A fitted model's guesses for materials that may not exist (not calculations):

Task: estimate the ML model of the study of a defect (r2SCAN, against HSE06's band edges) result for interstitial Zn (Zn_i) in IP7Sr2 [No. 198] (remark: further charges may be stable).
Answer: formation energy of the defect with the Fermi level at mid-gap, under growth conditions that favour it 1.82 eV

Task: estimate the ML-r²SCAN result for AsAuBa2 [No. 225] (at 300 K).
Answer: κ_L (isotopically pure) 1.04 W m⁻¹ K⁻¹

Task: estimate the ML-r2SCAN+rVV10 result for Cr3TeS2 [R-3m].
Answer: enthalpy of formation -0.69 eV/atom

Q: What does ML-r²SCAN give for Au4CrCuMn3 [No. 129]?
A: The enthalpy of formation is -0.22 eV/atom.

Q: What does ML-r²SCAN give for Ag5In6Rh [No. 71]?
A: The ω_p is 6.03 eV.

Q: What does ML-r²SCAN give for CdZnTe2(110) contacted by Ag3In?
A: The interfacial energy is 0.52 J/m2.

Q: What does ML-r2SCAN+rVV10 give for glassy Al21.8Si15.2O63 (remark: a learned potential made the glass)?
A: The E_form is -3.07 eV/atom.

Q: What does ML-r²SCAN give for Pd3Sc2Si2 [No. 55]?
A: The estimated energy band gap is 0.00 eV.